Approximate values from a learned model

ML-r²SCAN on a learned potential's paths run on TiBeO3 (space group Pnma), Be vacancy diffusion, ion charge: 2, path: the easiest finished: migration barrier = 1.72 eV
ML-HSE06 on a learned potential's paths run on SnSiS3 (space group P1), interstitial S (S(i)) diffusion, path: the easiest finished: migration barrier = 0.56 eV
ML-r²SCAN on a learned potential's paths run on CeHfO4 (space group P-1), O vacancy diffusion, ion charge: -2, path: the easiest finished: migration barrier = 0.53 eV
ML-r²SCAN+rVV10 on a learned potential's paths run on BAsO3Se (space group P21), Se vacancy diffusion, ion charge: 2, path: the easiest finished: migration barrier = 1.00 eV
ML-r²SCAN+rVV10 on a learned potential's paths run on CaSe (space group Fm-3m), Se vacancy diffusion, ion charge: -2, path: the easiest finished: migration barrier = 2.00 eV
ML-r²SCAN on a learned potential's paths run on Pt2CeH (space group P6222), Pt vacancy diffusion, path: the easiest finished: migration barrier = 0.90 eV
ML-r²SCAN on a learned potential's paths run on NbZrN (space group P4/nmm), N vacancy diffusion, path: the easiest finished: migration barrier = 2.40 eV
ML-r²SCAN on a learned potential's paths run on ScInZn4O7 (space group P63/mmc), Zn vacancy diffusion, ion charge: 2, path: the easiest finished: migration barrier = 1.16 eV
ML-HSE06 on a learned potential's paths run on GaInCu2Te4 (space group I-42m), Cu vacancy diffusion, ion charge: 1, path: the easiest finished: migration barrier = 1.02 eV
ML-r²SCAN on a learned potential's paths run on AsTe2 (space group C2), interstitial Te (Te(i)) diffusion, ion charge: 2, path: the easiest finished: migration barrier = 0.28 eV
ML-r²SCAN on a learned potential's paths run on CaGe2O5 (space group Pnma), Ca migration by the vacancy mechanism, charge: 2, path: the easiest finished: migration barrier = 2.32 eV
ML-r²SCAN on a learned potential's paths run on cubic pyrochlore Nb2Ca2O7, Ca vacancy diffusion, ion charge: 2, path: the easiest finished: migration barrier = 1.88 eV
ML-r²SCAN on a learned potential's paths run on InTi4C3 (space group F-43m), Ti vacancy diffusion, path: the easiest finished: migration barrier = 3.53 eV
ML-r²SCAN on a learned potential's paths run on FeCo2Sb (space group Imm2), Co vacancy diffusion, path: the easiest finished: migration barrier = 1.44 eV
ML-HSE06 on a learned potential's paths run on CuTlRbCl5 (space group C2/c), Tl vacancy diffusion, ion charge: 2, path: the easiest finished: migration barrier = 0.79 eV
ML-r²SCAN on a learned potential's paths run on GaBiO3 (space group Pna21), O vacancy diffusion, ion charge: -2, path: the easiest finished: migration barrier = 0.47 eV